Within ML-r²SCAN, the a-ZrO2–crystalline RuW interface (remark: a learned potential made the glass) is found to have an ideal work of separation with unrelaxed surfaces of 2.91 J/m^2. crystalline Ir3Sc on amorphous ZrO2 was studied in ML-r²SCAN (remark: a learned potential made the glass; this method failed a lab check), where its effective work function (EWF) equals 4.30 eV. Within ML-evGW0, B4 In1 S9 Te3 Y3 (space group P-1) is found to have an estimated VBM–CBM gap of 2.54 eV. Within ML-r²SCAN, Al5 Co4 Rh1 (space group P4/mmm) is found to have a ħω_p of 3.76 eV. a-(Ta2O5)0.431(HfO2)0.462(Al2O3)0.108 was studied in ML-r²SCAN+rVV10 (remark: a learned potential made the glass), where its modulus of elasticity equals 109 GPa. Cr on Zn's site in MgZn3Te3Se (space group Pm) was studied in ML-r²SCAN+rVV10 with HSE06 band edges (remark: further charges may be stable), where its ε(0/+) − E_v equals 0.30 eV. Within ML-HSE, F6 Ge2 O1 Sr1 (space group P1) is found to have an ε_inf of 2.33. Within ML-r²SCAN+U, Hg1 Ni3 O8 Te2 (space group R-3m) is found to have a bulk elastic modulus of 86 GPa. Ga1 Mg5 Zn6 (space group Cmmm) was studied in ML-r²SCAN, where its estimated VBM–CBM gap equals 0.00 eV. F1 N1 O4 Zr3 (space group Amm2) was studied in ML-HSE, where its estimated VBM–CBM gap equals 3.79 eV. Hg3 La1 O12 Ru4 (space group Im-3) was studied in ML-r²SCAN, where its shear modulus G equals 76 GPa. Within ML-r²SCAN+rVV10, I4/mmm In(101) on R-3m RbLuO2(10-14), fit 2 (remark: this method failed a lab check) is found to have a W_sep of 0.63 J/m^2. A (10-14)-oriented surface of Ge1 Mg1 Te2 (space group R-3m) (from the bulk band edges) was studied in ML-r²SCAN+rVV10, where its ionization potential equals 4.37 eV. a-Si62O38 (density 2.660 g/cm³) was studied in ML-r²SCAN+rVV10 (remark: a learned potential made the glass), where its modulus of elasticity equals 137 GPa. A v_Sb[0] center in Ca1 Co2 O8 Sb2 (space group Cmc21) (μ_Sb at the Sb-rich limit) was studied in ML-r²SCAN+U, where its ΔE_f equals 7.26 eV. The (001) surface of ScNbO4 (space group P2/c) (from the bulk band edges) was studied in ML-r²SCAN, where its ionization potential equals 7.48 eV. the Zn0.125Cd0.875Se/Cd0.125Mg0.875Se0.4375Te0.5625 interface, strained to Zn0.25Cd0.75Se (001) was studied in ML-HSE06+SOC (remark: this method failed a lab check), where its conduction band offset of Cd0.125Mg0.875Se0.4375Te0.5625 with respect to Zn0.125Cd0.875Se equals 1.26 eV. amorphous Ga51Sr49 oxynitride with 10% N was studied in an ML model of a learned potential, where its density ρ equals 4.32 g/cm³. Within ML-r²SCAN, the a-ZrO2–crystalline Al3Mn interface (remark: a learned potential made the glass) is found to have an ideal work of separation with unrelaxed surfaces of 2.02 J/m^2. Within ML-r²SCAN+rVV10, MnSb (10-11) (P63/mmc) covered by Co2MnSn (110) (Fm-3m), lattice match 3 (remark: this method failed a lab check) is found to have a W_sep of 2.47 J/m^2. A (001)-oriented surface of B2 O8 Si2 Sr1 (space group Pnma) (from the bulk band edges) was studied in ML-HSE, where its ionization potential equals 8.54 eV. the GaPO4 (10-12) (P3121)/HfO2 (110) (Fm-3m) heterojunction was studied in ML-r²SCAN+rVV10 with HSE06 band edges, where its valence band offset of GaPO4 with respect to HfO2 equals -1.13 eV. Ga(010) on NaTaO3(001) (orthorhombic perovskite structure) was studied in ML-r²SCAN+rVV10 with HSE06 band edges, where its E_c − E_F at the interface equals 0.03 eV. Within ML-r²SCAN, Cr1 Ru2 Si1 (space group P4/mmm) is found to have a ħω_p of 2.59 eV. Na1 O7 V2 (space group Imm2) (T = 300 K) was studied in ML-r²SCAN, where its phonon thermal conductivity of the isotopically pure crystal equals 1.59 W m⁻¹ K⁻¹. Within ML-r²SCAN, O-terminated diamond (111) covered by Au3In is found to have an interface energy per unit area of -1.75 J/m^2. Within ML-r²SCAN, the indium–tin anti-site defect pair in In1 Pd2 Sn1 (space group Fm-3m) (charge: 0) is found to have a total energy change on exchanging the positions of two nearby atoms of 0.18 eV. A (11-20)-oriented surface of manganous iodide (space group P-6c2) (from the bulk band edges) was studied in ML-r²SCAN+rVV10, where its ionization potential equals 6.24 eV. Within ML-r²SCAN, F1 Ni12 O35 Ru1 Ti11 (space group Fmm2) is found to have a formation energy of -2.37 eV/atom. amorphous Ti71La29 oxide was studied in ML-r²SCAN+rVV10 (remark: a learned potential made the glass), where its modulus of elasticity equals 106 GPa. Ca3 Cu8 Ge12 La1 (space group P3) was studied in ML-r²SCAN, where its shear modulus G equals 41.3 GPa. A (110)-oriented surface of Rh1 Ru3 Sc4 Sn2 Zn2 (space group P42/mcm) was studied in ML-r²SCAN, where its work function equals 3.97 eV.